Output of a DFT surrogate:

ML-DFT (r2SCAN) predicts that a dilute Ti solute in Rh (space group Fm-3m) has a heat of solution ΔH_sol from the pure element of -2.68 eV.
ML-r2SCAN+rVV10 with HSE06 band edges gives the interface between nickel monoaluminide (110) and Sn-terminated strontium stannate (010) (orthorhombic perovskite structure) an n-type Schottky barrier of 0.58 eV.
ML-DFT (r2SCAN) predicts that Mn2Ir (space group Cmcm) has an enthalpy of formation of -0.38 eV/atom.
ML-DFT (r2SCAN) gives amorphous Y53Sc26Al21 oxide (remark: a learned potential made the glass) an energy of formation (E_form) of -3.47 eV/atom.
ML-DFT (r2SCAN) gives the (1 0 0) surface of platinum palladium silicide PtPdSi2 (space group No. 26) an adsorption energy E_ads of O at the r2SCAN level of -0.81 eV.
an ML model of a learned potential gives non-crystalline Ge25Ga8Te67 a density of 5.30 g/cm3.
ML-r2SCAN+rVV10 gives the interface between potassium(110) and Al-terminated titanium aluminum carbide 312 (0001) (312 MAX structure) (remark: this method failed a lab check) a work of separation of 0.80 J/m2.
ML-hybrid DFT (HSE06) predicts that Nb replacing Mo (Nb_{Mo}) in BaMo4O16P2 (space group No. 121) (remark: further charges may be stable) has an ε(0/-) − Ev of 2.32 eV.
ML-r2SCAN with HSE06 band edges gives YAg on GaN(10-10) (remark: this method failed a lab check) an n-type Schottky barrier of 0.78 eV.
ML-r2SCAN+rVV10 with HSE06 band edges gives orthorhombic AlO2H(100) contacted by rhombohedral Zr3O(0001) (remark: this method failed a lab check) an n-type Schottky barrier of 2.57 eV.
ML-r2SCAN+rVV10 predicts that TmInSe2 (space group R-3m) has a bulk modulus B0 of 44.4 GPa.
ML-DFT (r2SCAN) predicts that the W3SiTe2(20-23) surface (space group No. 187) has a surface energy γ of 0.25 J/m2.
ML-r2SCAN with HSE06 band edges predicts that Cl replacing S (Cl_{S}) in silver zinc indium sulfide AgZn3InS5 (space group No. 1) (under the most favorable growth conditions for the defect) (remark: further charges may be stable) has a defect formation energy with EF halfway between the VBM and CBM of 0.54 eV.
ML-HSE06 + SOC predicts that the interface of In0.125Al0.8125Ga0.0625N with indium phosphide grown on GaN(0001) (remark: this method failed a lab check) has a valence-band offset (first layer minus the second layer) of -1.06 eV.
ML-hybrid DFT (HSE06) predicts that Gd2(CO3)3 (space group I213) has a predicted energy band gap of 7.33 eV.
ML-r2SCAN+rVV10 predicts that non-crystalline B0.87Ti0.08La0.05O0.903N0.425 (remark: a learned potential made the glass) has a formation energy relative to the pure elements of -2.09 eV/atom.
ML-DFT (r2SCAN) gives Li2Pr2Cu5Pt10 intermetallic (space group No. 166) a bulk modulus B0 of 166 GPa.
ML-r2SCAN+rVV10 gives Fm-3m Au(100) on Imma Zn2SnO4(001) [spinel (100)] (remark: this method failed a lab check) a work of separation of 1.22 J/m2.
ML-hybrid DFT (HSE06) gives LiCs2PN2 (space group No. 129) a predicted energy band gap of 0.94 eV.
ML-r2SCAN+D3 predicts that non-crystalline Si17Se55Te28 (remark: a learned potential made the glass) has an energy of formation (E_form) of -0.15 eV/atom.
ML-DFT (r2SCAN) gives Ni2Pt6Ba intermetallic (space group No. 12) an enthalpy of formation of -0.32 eV/atom.
ML-r2SCAN+rVV10 predicts that the potassium silver tantalum telluride K2AgTaTe4 (space group No. 70) (remark: without LO-TO splitting) has a highest optical phonon frequency at Γ of 222 cm^-1.
ML-r2SCAN with HSE06 band edges gives Cl replacing O (Cl_{O}) in Hg2VO7P (space group No. 8) (under the most favorable growth conditions for the defect) (remark: further charges may be stable) a defect formation energy with EF halfway between the VBM and CBM of 1.12 eV.
ML-DFT (r2SCAN) gives the thallium iridium fluoride Tl2IrF6 (space group No. 164) an effective mass of holes of 15.1 m_e.